Output of a DFT surrogate for known or invented materials:

With ML-r2SCAN, we obtain for MnTiNbN2 (P4/nmm) a width of the hyperbolic frequency range of 0.017 eV.
With ML-r2SCAN, we obtain for Sc2TiAuN (P4/mmm) a width of the hyperbolic frequency range of 0.000 eV.
Calculations on Sc5Pt2P (I4/mcm) with ML-r2SCAN yield a width of the hyperbolic frequency range of 0.000 eV.
Calculations on Zr2HfIr3Si3 (Amm2) with ML-r2SCAN yield a width of the hyperbolic frequency range of 0.028 eV.
Calculations on BaCaGa10 (Pmmm) with ML-r2SCAN yield a width of the hyperbolic frequency range of 0.000 eV.
Calculations on Zr2Ni2Mg (P4/mbm) with ML-r2SCAN yield a width of the hyperbolic frequency range of 0.000 eV.
With ML-r2SCAN, we obtain for TiNbSn4 (I4/mcm) a width of the hyperbolic frequency range of 0.000 eV.
With ML-r2SCAN, we obtain for PdMn15 (P-6m2) a width of the hyperbolic frequency range of 0.000 eV.
Calculations on Rh2GaSi (Cmcm) with ML-r2SCAN yield a width of the hyperbolic frequency range of 0.000 eV.
With ML-r2SCAN, we obtain for CaSc4Rh5 (P4/mmm) a width of the hyperbolic frequency range of 0.000 eV.
Calculations on Sr2LaGeAs3Pd5Au2 (P1) with ML-r2SCAN yield a width of the hyperbolic frequency range of 0.000 eV.
With ML-r2SCAN, we obtain for Y2Au4ZnIn (P4/mmm) a width of the hyperbolic frequency range of 0.000 eV.
Calculations on Zr2NbBa (P4/mmm) with ML-r2SCAN yield a width of the hyperbolic frequency range of 0.000 eV.
Calculations on ErMn12 (I-4m2) with ML-r2SCAN yield a width of the hyperbolic frequency range of 0.000 eV.
With ML-r2SCAN, we obtain for TiW4Ga5 (P4/mmm) a width of the hyperbolic frequency range of 0.000 eV.
With ML-r2SCAN, we obtain for CaPd2Cu2 (C2/m) a width of the hyperbolic frequency range of 0.000 eV.
Calculations on TiLaC (P-62m) with ML-r2SCAN yield a width of the hyperbolic frequency range of 0.000 eV.
Calculations on Ge2Ni3Rh (R-3m) with ML-r2SCAN yield a width of the hyperbolic frequency range of 0.000 eV.
With ML-r2SCAN, we obtain for MgTi3Pd12 (P4/mmm) a width of the hyperbolic frequency range of 0.000 eV.
With ML-r2SCAN, we obtain for PdZr2Si2 (P4/mbm) a width of the hyperbolic frequency range of 0.000 eV.
With ML-r2SCAN, we obtain for SrHf2AgP4 (Cmcm) a width of the hyperbolic frequency range of 0.000 eV.
Calculations on La2YCu2Zn7 (R-3m) with ML-r2SCAN yield a width of the hyperbolic frequency range of 0.000 eV.
Calculations on Ge2Pd5Au5 (C2/m) with ML-r2SCAN yield a width of the hyperbolic frequency range of 0.000 eV.
Calculations on KZn18Ga6Ag5 (P-3m1) with ML-r2SCAN yield a width of the hyperbolic frequency range of 0.000 eV.
Calculations on La2Sb5Bi5 (C2/m) with ML-r2SCAN+rVV10 yield a width of the hyperbolic frequency range of 0.000 eV.
With ML-r2SCAN, we obtain for Zr2TiZn2Mo (I4/mcm) a width of the hyperbolic frequency range of 0.000 eV.
Calculations on La3GaN (P2_1/m) with ML-r2SCAN yield a width of the hyperbolic frequency range of 0.000 eV.
With ML-r2SCAN, we obtain for YbCoSi (Pnma) a width of the hyperbolic frequency range of 0.000 eV.
Calculations on BaPdScGa2 (P4/nmm) with ML-r2SCAN yield a width of the hyperbolic frequency range of 0.000 eV.
With ML-r2SCAN, we obtain for Sr4Al3Sn4Rh2 (Cm) a width of the hyperbolic frequency range of 0.000 eV.
With ML-r2SCAN, we obtain for Sn2CaSc5 (P2_1) a width of the hyperbolic frequency range of 0.000 eV.
Calculations on V3Cr13Sn3PtN19 (R-3m) with ML-r2SCAN yield a width of the hyperbolic frequency range of 0.002 eV.